ML estimates for materials that may not exist

formula	symmetry	method	result
NiCr2S4	Fd-3m	ML-r²SCAN	αV/3 at 300 K 8.6 ppm/K
Zr4GaFe6Ir4	P-42m	ML-r2SCAN, quasi-harmonic to first order	r2SCAN-calculated average linear thermal expansivity at T = 300 K 8.4 ppm/K
Cu3Te2	P21/m	ML-r2SCAN+rVV10	αV/3 at 300 K 18.9 ppm/K
Y6UO12	P21/c	ML-r2SCAN, quasi-harmonic to first order	r2SCAN-calculated average linear thermal expansivity at T = 300 K 7.8 ppm/K
TiZrGe2	Cmcm	ML-r²SCAN	αV/3 at 300 K 9.8 ppm/K
π-TmBO3	-	ML-r2SCAN, quasi-harmonic to first order	r2SCAN-calculated average linear thermal expansivity at T = 300 K 6.5 ppm/K
α-FeSi2	-	ML-r²SCAN	αV/3 at 300 K 8.1 ppm/K
Nb14Pd14Ru2Rh3Au7	I41md	ML-r2SCAN, quasi-harmonic to first order	r2SCAN-calculated average linear thermal expansivity at T = 300 K 8.8 ppm/K
CuSi	Pnma	ML-r2SCAN, quasi-harmonic to first order	r2SCAN-calculated average linear thermal expansivity at T = 300 K 13.1 ppm/K
Au4InSb3	P-6m2	ML-r²SCAN	αV/3 at 300 K 17.0 ppm/K
Pr21Nd3Bi32Au24	R3m	ML-r2SCAN, quasi-harmonic to first order	r2SCAN-calculated average linear thermal expansivity at T = 300 K 13.3 ppm/K
K2ZnZrSeS3	P1	ML-r2SCAN+rVV10	αV/3 at 300 K 21.1 ppm/K